{"formula": "trigonal Nb4Ti2O9", "sg": "P-3c1", "case": "(0001) slab", "xc": "an ML model of the study of adsorption in HSE06+D4 (starting from r2SCAN+rVV10's structures)", "hydrogen adsorption energy E_ads at the HSE06-D4 level [eV]": -0.56}
{"formula": "trigonal InTlGeCl6", "sg": "P312", "xc": "ML-hybrid DFT (HSE06)", "estimated E_gap [eV]": 3.66}
{"formula": "PbGe0.75Zr0.25O3/silver niobate heterojunction on a (001) KTaO3 substrate", "xc": "an ML model of a dielectric-dependent hybrid + spin-orbit coupling", "remark": "this method failed a lab check", "CBO (AgNbO3 − PbZr0.25Ge0.75O3) [eV]": -0.77}
{"formula": "amorphous 54La2O3–27Ga2O3–19Al2O3 (mol%)", "xc": "an ML model of a learned potential", "density [g/cm^3]": 5.19}
{"formula": "C7H6N2S", "sg": "P21/m", "xc": "ML-DFT (r2SCAN)", "high-frequency relative permittivity": 3.21}
{"formula": "cubic Sc3LaO6", "sg": "Ia-3", "case": "La–Sc antisite pair, charge: 0", "xc": "ML-DFT (r2SCAN)", "antisite pair formation energy (nearby sites) [eV]": 0.42}
{"formula": "tetragonal copper gallium telluride (110) on a cubic strontium titanate (110) substrate, fit 2", "xc": "ML-r2SCAN+rVV10 with HSE06 band edges", "VBO (CuGaTe2 − SrTiO3) [eV]": 2.93}
{"formula": "trimolybdenum silicide contact on boron phosphide (001)", "xc": "ML-DFT (r2SCAN)", "interfacial energy σ [J m⁻²]": 1.79}
{"formula": "orthorhombic Bi2PdSr", "sg": "Immm", "case": "(011) slab", "xc": "ML-RPBE", "Ead of H using RPBE [eV]": 0.26}
{"formula": "a-Si15As18Se32Te35", "xc": "ML-hybrid DFT (HSE06)", "remark": "a learned potential made the glass", "estimated band gap Eg excluding band-tail states [eV]": 1.86}
{"formula": "amorphous alumina–largely disordered CdMg interface, with 2 O/nm² at the interface", "xc": "ML-DFT (r2SCAN)", "remark": "a learned potential made the glass; this method failed a lab check", "effective work function [eV]": 3.60}
{"formula": "orthorhombic GaYN2", "sg": "Pna21", "xc": "ML-hybrid DFT (HSE06)", "high-frequency relative permittivity": 5.50}